{"formula": "Zr₃V₂Fe₄Mo₄Rh₈", "sg": "No. 14", "xc": "ML-r2SCAN+rVV10", "formation energy [eV/atom]": -0.33}
{"formula": "Pb₂WO₇", "sg": "No. 24", "xc": "ML-r2SCAN+rVV10", "formation energy [eV/atom]": -1.47}
{"formula": "Li₂ScInO₄", "sg": "No. 119", "xc": "ML-r2SCAN", "formation energy [eV/atom]": -2.58}
{"formula": "Cu₃NiAg₂S₃", "sg": "No. 26", "xc": "ML-r2SCAN", "formation energy [eV/atom]": -0.18}